formula  method  remark  n-type Schottky barrier [eV]
Hf2Ga3/c-BN(110) interface  ML-r2SCAN with HSE06 band edges  this method failed a lab check  3.0
LaPd3/aluminum nitride (000-1) interface  ML-r2SCAN with HSE06 band edges  this method failed a lab check  3.3